According to ML-r²SCAN, Au$_{3}$BaSi$_{2}$ (#62) has a solar absorptance α$_{s}$ (opaque) of 46.8 %.

According to ML-r²SCAN, Al$_{5}$Mg$_{12}$Ba$_{2}$ (#166) has a solar absorptance α$_{s}$ (opaque) of 24.8 %.

According to ML-r²SCAN, InAlHf$_{2}$ (#123) has a solar absorptance α$_{s}$ (opaque) of 43.8 %.

At the ML-r²SCAN level, RuCu$_{4}$Ga$_{10}$Mg$_{3}$ (#71) shows a solar absorptance α$_{s}$ (opaque) of 30.7 %.

At the ML-r²SCAN level, GaNiLa (#14) shows a solar absorptance α$_{s}$ (opaque) of 44.5 %.

At the ML-r²SCAN level, Au$_{2}$LaY (#225) shows a solar absorptance α$_{s}$ (opaque) of 38.2 %.

At the ML-r2SCAN+rVV10 level, Ce$_{10}$Sr$_{15}$Te$_{3}$S$_{2}$ (#1) shows a solar absorptance α$_{s}$ (opaque) of 50.2 %.

According to ML-r²SCAN, AlCa$_{2}$Y (#123) has a solar absorptance α$_{s}$ (opaque) of 39.1 %.

According to ML-r²SCAN, Ga$_{4}$Au$_{3}$MgLa$_{2}$ (#115) has a solar absorptance α$_{s}$ (opaque) of 40.5 %.

At the ML-r²SCAN level, GaNiHf (#189) shows a solar absorptance α$_{s}$ (opaque) of 45.2 %.

According to ML-r2SCAN+rVV10, Bi$_{4}$V$_{9}$Te$_{2}$S$_{12}$ (#12) has a solar absorptance α$_{s}$ (opaque) of 56.7 %.

According to ML-r2SCAN+rVV10, Y4PtTeS2 (P2/m) has a solar absorptance α$_{s}$ (opaque) of 56.3 %.

According to ML-r²SCAN, Pt$_{21}$Ir$_{3}$Ga$_{8}$La$_{14}$Ba$_{2}$ (#10) has a solar absorptance α$_{s}$ (opaque) of 45.8 %.

According to ML-r²SCAN, AlNiV$_{2}$ (#123) has a solar absorptance α$_{s}$ (opaque) of 41.8 %.

At the ML-r²SCAN level, SnGa$_{4}$Pd$_{3}$Ca$_{2}$ (#115) shows a solar absorptance α$_{s}$ (opaque) of 32.0 %.

At the ML-r²SCAN level, Ir$_{2}$CdBa$_{3}$O$_{6}$ (#164) shows a solar absorptance α$_{s}$ (opaque) of 73.4 %.

At the ML-r²SCAN level, BiSnRh$_{2}$Ra (#129) shows a solar absorptance α$_{s}$ (opaque) of 42.6 %.

According to ML-r²SCAN, Pb$_{5}$Mg$_{5}$Y$_{10}$Sr$_{3}$Ba$_{2}$ (#166) has a solar absorptance α$_{s}$ (opaque) of 47.8 %.

At the ML-r²SCAN level, AgAu$_{7}$ (#225) shows a solar absorptance α$_{s}$ (opaque) of 17.5 %.

According to ML-r²SCAN, Al$_{5}$Ga$_{2}$Sc$_{4}$ (#10) has a solar absorptance α$_{s}$ (opaque) of 42.1 %.

At the ML-r²SCAN level, Au$_{5}$Pd$_{5}$Y$_{2}$ (#47) shows a solar absorptance α$_{s}$ (opaque) of 37.9 %.

At the ML-r²SCAN level, Sr2Ir (P42/mnm) shows a solar absorptance α$_{s}$ (opaque) of 56.0 %.

At the ML-r²SCAN level, AuCu$_{2}$Ga$_{4}$In (#160) shows a solar absorptance α$_{s}$ (opaque) of 20.4 %.

At the ML-r²SCAN level, MnLa$_{6}$As$_{2}$S$_{3}$ (#12) shows a solar absorptance α$_{s}$ (opaque) of 61.0 %.